Formula & Symmetry & System & Theory & Work function [eV] \\
\hline
Ta₃AlGe₅ (tantalum aluminum germanide) & C2 & (201) surface & ML-DFT (r2SCAN) & 4.36 \\
TaHf₃Se₆ (tantalum hafnium selenide) & P6₃/mcm & (0001) surface & ML-DFT (r2SCAN) & 3.65 \\
V₂BeSn₃ intermetallic & C222₁ & (130) surface & ML-DFT (r2SCAN) & 4.26 \\
Ti₂Ni₃ intermetallic & I4/mmm & (105) surface & ML-DFT (r2SCAN) & 4.25 \\
Gd₅Pt₄ intermetallic & Pnma & (021) surface & ML-DFT (r2SCAN) & 3.16 \\
Ca₂Cu₂Pb intermetallic & P4/mbm & (110) surface & ML-DFT (r2SCAN) & 3.39 \\
EuPtSn & Pnma & (101) surface & ML-DFT (r2SCAN) & 2.81 \\
Sr₃Cu₄Sb₄ (strontium copper antimonide) & Immm & (001) surface & ML-r2SCAN+rVV10 & 2.59 \\
Ti₃Cu₄ intermetallic & I4/mmm & (001) surface & ML-DFT (r2SCAN) & 4.61 \\
MgMn₂Pd₉ intermetallic & P4/mmm & (110) surface & ML-DFT (r2SCAN) & 4.55 \\
Ni₃AuP₈ (nickel gold phosphide) & R3̄ & (0001) surface & ML-DFT (r2SCAN) & 4.91 \\
Hf₂MgC₃ (hafnium magnesium carbide) & Pnma & (010) surface & ML-DFT (r2SCAN) & 3.78 \\